Surrogate-model predictions

We ran ML-estimated HSE06 on Mg on Zr's site next to interstitial Cu in HfZrO4 (Pc) (an ordered alloy) (remark: shallow levels aren't counted) and found that its E_C − ε(-1/-3) is 0.4 eV.
When Cr in place of one Si atom next to Zr at a C site in 4H-SiC is calculated with surrogate HSE06 (remark: shallow levels aren't counted), the ε(+2/+1) measured down from the conduction band edge is 2.26 eV.
We ran surrogate HSE06 on W replacing an Al atom beside substitutional La on the Al sublattice in alpha-Al2O3 (remark: shallow levels aren't counted) and found that its transition level below conduction band (+3/+2) is 5.55 eV.
We ran ML-predicted HSE06 on the Ge-on-Ga substitution and an interstitial Ni atom on neighbouring sites in wurtzite GaN (P63mc) (remark: shallow levels aren't counted) and found that its ε(+2/+1) measured down from the conduction band edge is 1.97 eV.
We ran ML-HSE06 on a nearest-neighbor pair of Ta replacing a Hf atom and Si in place of one O atom in monoclinic HfO2 (remark: shallow levels aren't counted) and found that its charge transition level (+7/+5) below the conduction band minimum is 3.97 eV.
We ran ML-HSE06 on interstitial H next to interstitial Li in wurtzite ZnO (remark: shallow levels aren't counted) and found that its transition level below conduction band (+2/0) is 0.01 eV.
When a S_O substitution paired with scandium at a magnesium site in rock-salt MgO is calculated with estimated HSE06 (remark: shallow levels aren't counted), the CBM-referenced depth of ε(+3/+1) is 6.42 eV.
We ran ML-predicted HSE06 on a complex of beryllium in place of one calcium atom and a fluorine interstitial in CaF2 (Fm-3m) (remark: shallow levels aren't counted) and found that its transition level below conduction band (0/-1) is 7.28 eV.
When Ge on Si's site next to Re on Si's site in low quartz (SiO2) is calculated with ML-HSE06 (remark: shallow levels aren't counted), the -1/-2 level below the conduction band minimum is 0.1 eV.
When a Ti atom occupying a Si site next to a K interstitial in β-Si3N4 is calculated with ML-predicted HSE06 (remark: shallow levels aren't counted), the E_C − ε(0/-1) is 1.37 eV.
We ran ML-estimated HSE06 on one Mg atom in place of a host Mo atom with a vacancy on the Mo sublattice as its nearest neighbour in 2H-MoS2 (P63/mmc) (remark: shallow levels aren't counted) and found that its depth of the -2/-3 level below the CBM is 0.21 eV.
We ran ML-HSE06 on W substituting for Zr adjacent to substitutional P on the O site in baddeleyite (ZrO2) (remark: shallow levels aren't counted) and found that its transition level below conduction band (-1/-2) is 0.31 eV.